Estimates, from a fitted model

Table. ML-estimated Debye temperature [K].
MgAs2Sn, 270
CrSiS3, 340
Nb2K8O9, 300
Pt3Se4 (No. 166), 220
NbZrAs, 370
YRu3O2, 380
ZrNbRu (Im-3m), 300
IrBr4, 120
Bi2ReCoTi4As3, 270
NbMoZr, 290
BiB2S4Br, 210
SnVRuCo, 320
Ti3Al0.35Fe0.65 (No. 194), 410
CoTi3C2, 600
V0.01Nb0.99MnPd2, 330
Cd4Pr8Sr5O21, 360